Values estimated by a neural network for known or invented materials

When K(NO3)2 (P21/c) is calculated with ML-r2SCAN+rVV10, the vibrational free energy (100 K) is 93.7 meV/atom.